Neural-network predictions for real and hypothetical materials.

ML-r2SCAN on a learned potential's paths run on ordered ZrGe0.75Si0.25 in #11, germanium vacancy (V_Ge) diffusion, path: the easiest finished: migration barrier = 0.8 eV
ML-r2SCAN on a learned potential's paths run on manganese selenide in #225, manganese vacancy (V_Mn) diffusion, ion charge: 2, path: the easiest finished: migration barrier = 0.8 eV
ML-r2SCAN on a learned potential's paths run on K3CdHg2F9 in #146, potassium vacancy (V_K) diffusion, ion charge: 1, path: the easiest finished: migration barrier = 0.6 eV
ML-r2SCAN on a learned potential's paths run on Li2PaNbO6 in #146, lithium vacancy (V_Li) diffusion, ion charge: 1, path: the easiest finished: migration barrier = 1.2 eV
ML-r2SCAN on a learned potential's paths run on barium chromate in #14, barium vacancy (V_Ba) diffusion, ion charge: 2, path: the easiest finished: migration barrier = 1.6 eV
ML-HSE06 on a learned potential's paths run on AgHgSeI in #51, Ag_i diffusion, ion charge: 1, path: the easiest finished: migration barrier = 0.1 eV
ML-r2SCAN on a learned potential's paths run on Sr4Mg(CN2)4F2 in #14, fluorine vacancy (V_F) diffusion, ion charge: -1, path: the easiest finished: migration barrier = 1.9 eV
ML-HSE06 on a learned potential's paths run on Si2PdBi in #122, bismuth vacancy (V_Bi) diffusion, path: the easiest finished: migration barrier = 1.2 eV
ML-HSE06 on a learned potential's paths run on zinc silicon nitride in #33, zinc vacancy (V_Zn) diffusion, ion charge: 2, path: the easiest finished: migration barrier = 0.8 eV
ML-HSE06 on a learned potential's paths run on ScAl3In2Sb6 in #198, aluminum vacancy (V_Al) diffusion, ion charge: 3, path: the easiest finished: migration barrier = 1.5 eV
ML-r2SCAN on a learned potential's paths run on Y6Cr6Sn2Te3As3S4 in #187, sulfur vacancy (V_S) diffusion, path: the easiest finished: migration barrier = 2.2 eV
ML-r2SCAN on a learned potential's paths run on CaYCuO3 in Pbcm, O migration by the vacancy mechanism, charge: -2, path: the easiest finished: migration barrier = 1.0 eV
ML-HSE06 on a learned potential's paths run on ZnRh2O4 in Fd-3m, Zn migration by the interstitial mechanism, charge: 2, path: the easiest finished: migration barrier = 0.3 eV
ML-r2SCAN on a learned potential's paths run on lanthanum zirconate pyrochlore, O_i diffusion, ion charge: -2, path: the easiest finished: migration barrier = 2.1 eV
ML-HSE06 on a learned potential's paths run on C6H17AsN2O5 in #2, oxygen vacancy (V_O) diffusion, ion charge: -2, path: the easiest finished: migration barrier = 1.0 eV
ML-r2SCAN on a learned potential's paths run on SiTa3S6 in #193, sulfur vacancy (V_S) diffusion, path: the easiest finished: migration barrier = 2.2 eV
ML-r2SCAN on a learned potential's paths run on ZnGa2O4 in Fd-3m, O migration by the vacancy mechanism, charge: -2, path: the easiest finished: migration barrier = 1.3 eV
ML-HSE06 on a learned potential's paths run on In2ZnSiS4 in #31, indium vacancy (V_In) diffusion, ion charge: 1, path: the easiest finished: migration barrier = 0.6 eV
ML-r2SCAN+rVV10 on a learned potential's paths run on Cd4OS3 in P-43m, Cd migration by the vacancy mechanism, charge: 2, path: the easiest finished: migration barrier = 0.8 eV
ML-r2SCAN on a learned potential's paths run on Zr3Zn3N in #227, Zn_i diffusion, path: the easiest finished: migration barrier = 0.4 eV
ML-r2SCAN on a learned potential's paths run on ordered Mg0.2Zn0.8 in #62, Mg_i diffusion, path: the easiest finished: migration barrier = 0.2 eV
ML-HSE06 on a learned potential's paths run on ordered Mg0.25Zn0.75S in #215, Zn_i diffusion, ion charge: 2, path: the easiest finished: migration barrier = 0.8 eV
ML-HSE06 on a learned potential's paths run on Tl2Ba2GeSe5 in P-1, Tl migration by the vacancy mechanism, charge: 1, path: the easiest finished: migration barrier = 0.6 eV
ML-r2SCAN on a learned potential's paths run on MnFeIr in #44, manganese vacancy (V_Mn) diffusion, path: the easiest finished: migration barrier = 1.1 eV
ML-r2SCAN on a learned potential's paths run on Co2Ta in #140, cobalt vacancy (V_Co) diffusion, path: the easiest finished: migration barrier = 1.2 eV
ML-r2SCAN on a learned potential's paths run on La3RhPd2Sn3 in #189, lanthanum vacancy (V_La) diffusion, path: the easiest finished: migration barrier = 1.8 eV
ML-r2SCAN on a learned potential's paths run on boron trifluoride in #62, fluorine vacancy (V_F) diffusion, ion charge: -1, path: the easiest finished: migration barrier = 0.2 eV
ML-r2SCAN on a learned potential's paths run on Sc2SeS2 in #2, Sc_i diffusion, ion charge: 3, path: the easiest finished: migration barrier = 1.9 eV
ML-HSE06 on a learned potential's paths run on K2BeSiS4 in #15, sulfur vacancy (V_S) diffusion, ion charge: -2, path: the easiest finished: migration barrier = 0.8 eV
ML-r2SCAN on a learned potential's paths run on KCuVF7 in C2/c, Cu migration by the vacancy mechanism, charge: 2, path: the easiest finished: migration barrier = 1.1 eV
ML-r2SCAN on a learned potential's paths run on Pd5ScZn4 in #123, scandium vacancy (V_Sc) diffusion, path: the easiest finished: migration barrier = 1.3 eV
ML-HSE06 on a learned potential's paths run on Lu8Mg3Ge6O25 in P1, Mg migration by the vacancy mechanism, charge: 2, path: the easiest finished: migration barrier = 1.8 eV